Estimates for ideal, clean interfaces

Task: estimate the ML-r2SCAN+rVV10 result for Na(100)/BaSnF6(11-20) (remark: this method failed a lab check: work of separation).
Answer: work of separation 1.4 J/m2

Q: What does ML-r2SCAN+rVV10 give for the α-Pt$_2$Si(101)/α-MoGe$_2$(001) interface?
A: The work of separation is 3 J/m2.

Q: What does ML-r2SCAN+rVV10 give for the tetragonal Sr$_2$Nb$_5$O$_9$(001)/B1 NaI(100) interface (remark: this method failed a lab check: work of separation)?
A: The work of separation is 0.6 J/m2.

Q: What does ML-r2SCAN+rVV10 give for P6/mmm ScB2(10-11) on Cmcm TiSi2(021)?
A: The work of separation is 2.8 J/m2.

Task: estimate the ML-r2SCAN+rVV10 result for the tetragonal Ca$_4$As$_2$O(101)/tetragonal ZnF$_2$(110) interface.
Answer: work of separation 1.3 J/m2

Task: estimate the ML-r2SCAN+rVV10 result for Fm-3m LaSb(100) on Fm-3m ThGe(100).
Answer: work of separation 1.1 J/m2

Q: What does ML-r2SCAN+rVV10 give for a film of Rh(001) on MoSi$_2$(001) (remark: this method has passed no lab check, and failed one on pairs that react)?
A: The work of separation is 5.5 J/m2.

Q: What does ML-r2SCAN+rVV10 give for R32 Ni3S2(21-31) on P42/nmc ZrO2(101) (remark: this method failed a lab check: work of separation)?
A: The work of separation is 0.4 J/m2.

Task: estimate the ML-r2SCAN+rVV10 result for the tetragonal AgLaOS(001)/hexagonal InGaO$_3$(11$\bar{2}$0) interface.
Answer: work of separation 1.3 J/m2

Task: estimate the ML-r2SCAN+rVV10 result for the hexagonal MnAs(10$\bar{1}$0)/tetragonal WO$_3$(001) interface (remark: this method failed a lab check: work of separation).
Answer: work of separation 0.8 J/m2

Task: estimate the ML-r2SCAN+rVV10 result for a film of Pd(001) on Al-ended Ta$_2$AlC(0001) (remark: this method has passed no lab check, and failed one on pairs that react).
Answer: work of separation 5.3 J/m2

Task: estimate the ML-r2SCAN+rVV10 result for Fm-3m Rh(110) on I4/mmm TiAl3(001).
Answer: work of separation 5.3 J/m2

Task: estimate the ML-r2SCAN+rVV10 result for the cubic Sr$_3$SnO(100)/hexagonal NiSb(10$\bar{1}$0) interface.
Answer: work of separation 1.5 J/m2

Q: What does ML-r2SCAN+rVV10 give for the β′-NbRu(101)/rhombohedral KNdS$_2$(10$\bar{1}$1) interface (remark: this method failed a lab check: work of separation)?
A: The work of separation is 1.3 J/m2.

Task: estimate the ML-r2SCAN+rVV10 result for the cubic V$_3$Sb(110)/fcc Pd(100) interface.
Answer: work of separation 5.4 J/m2

Task: estimate the ML-r2SCAN+rVV10 result for Fd-3m Bi2Sn2O7(110) on Pm-3m K3AuO(110).
Answer: work of separation 0.9 J/m2

Task: estimate the ML-r2SCAN+rVV10 result for P6/mmm YSi2(11-20) on C2/m Gd3BiO3(20-1) (remark: this method failed a lab check: work of separation).
Answer: work of separation 1.3 J/m2

Q: What does ML-r2SCAN+rVV10 give for the anti-ThCr2Si2-type Gd$_2$BiO$_2$(101)/tetragonal MnIr(110) interface?
A: The work of separation is 2.2 J/m2.

Task: estimate the ML-r2SCAN+rVV10 result for Pnma Pt2Ge3(100) on P3121 BiPO4(10-10) (remark: this method failed a lab check: work of separation).
Answer: work of separation 1.1 J/m2

Q: What does ML-r2SCAN+rVV10 give for a film of Li(110) on Ga-ended Ti$_2$GaC(0001) (remark: this method has passed no lab check, and failed one on pairs that react)?
A: The work of separation is 2 J/m2.

Task: estimate the ML-r2SCAN+rVV10 result for the fcc Pd(100)/cubic ScPtSb(100) interface (remark: this method failed a lab check: work of separation).
Answer: work of separation 3.1 J/m2

Task: estimate the ML-r2SCAN+rVV10 result for R3m InSe(0001) on R-3m B6As(0001).
Answer: work of separation 1.2 J/m2

Task: estimate the ML-r2SCAN+rVV10 result for P4/mmm FePt(001) on P63/mmc Hf(0001).
Answer: work of separation 5.7 J/m2

Q: What does ML-r2SCAN+rVV10 give for the cubic MgPd(110)/hexagonal Yb$_3$Si$_5$(10$\bar{1}$1) interface?
A: The work of separation is 2 J/m2.

Task: estimate the ML-r2SCAN+rVV10 result for the orthorhombic ZrPtGe(101)/orthorhombic AlInN$_2$(010) [wurtzite (10-10)] interface (remark: this method failed a lab check: work of separation).
Answer: work of separation 2.3 J/m2

Q: What does ML-r2SCAN+rVV10 give for the WC-type MoP(10$\bar{1}$0)/TaN(11$\bar{2}$0) (P$\bar{6}$2m) interface?
A: The work of separation is 1.3 J/m2.

Q: What does ML-r2SCAN+rVV10 give for the cubic CoSi$_2$(111)/hcp Lu(10$\bar{1}$1) interface?
A: The work of separation is 3.8 J/m2.

Q: What does ML-r2SCAN+rVV10 give for the hexagonal NbN(10$\bar{1}$0)/L21 Co$_2$FeAl(100) interface?
A: The work of separation is 4 J/m2.

Q: What does ML-r2SCAN+rVV10 give for F-43m CdTe(100) on P63/mmc MoTe2(0001)?
A: The work of separation is 0.3 J/m2.

Q: What does ML-r2SCAN+rVV10 give for Lu2Sn2O7(110)/Rb2PtCl6(110)?
A: The work of separation is 0.4 J/m2.

Task: estimate the ML-r2SCAN+rVV10 result for the orthorhombic Ru$_2$Si(001)/tetragonal Ca$_3$BN$_3$(110) interface (remark: this method failed a lab check: work of separation).
Answer: work of separation 1.9 J/m2

Q: What does ML-r2SCAN+rVV10 give for the cubic Pd$_3$Sn(111)/fluorite-type NiSi$_2$(111) interface?
A: The work of separation is 2.7 J/m2.